Output of a DFT surrogate for known or invented materials (not simulated directly).

crystal, method, remark, separation work [J m-2]
"rhombohedral RbLuO₂(0001) deposited on tetragonal YPO₄(110), coincidence cell 2", ML-r²SCAN+rVV10, this method failed a lab check, 0.2
P6/mmm YbSi2(11-21) on P4/nmm LaOBr(001), ML-r²SCAN+rVV10, this method failed a lab check, 0.3
cubic Mg₃NF₃(100) deposited on orthorhombic Cu₂CdGeS₄(010), ML-r²SCAN+rVV10, this method failed a lab check, 0.6
monoclinic AsS₂(100) deposited on sulvanite-type Cu₃VSe₄(110), ML-r²SCAN+rVV10, this method failed a lab check, 0.6
"hexagonal TaB₂(0001) deposited on orthorhombic ScAlN₂(100) [wurtzite (11-20)], coincidence cell 2", ML-r²SCAN+rVV10, this method failed a lab check, 3.0
tetragonal BaNb₇O₉(001) deposited on α-W(110), ML-r²SCAN+rVV10, this method failed a lab check, 2.0
tetragonal ZrO₂(100) deposited on cubic LuPd(100), ML-r²SCAN+rVV10, this method failed a lab check, 2.4
"tetragonal LaOBr(001) deposited on cubic InSb(100), coincidence cell 2", ML-r²SCAN+rVV10, this method failed a lab check, 0.3
rhombohedral RbHoS₂(0001) deposited on tetragonal Cu₂CdSiTe₄(103), ML-r²SCAN+rVV10, this method failed a lab check, 0.3
hexagonal Cr₂AlC(0001) deposited on D03 Fe₃Al(100), ML-r²SCAN+rVV10, this method failed a lab check, 4.8
CsCl-type NdHg(110) deposited on cubic SiC₂N₄(110), ML-r²SCAN+rVV10, this method failed a lab check, 1.1
cubic Ni₃Ge(111) deposited on tetragonal SnO₂(101), ML-r²SCAN+rVV10, this method failed a lab check, 2.2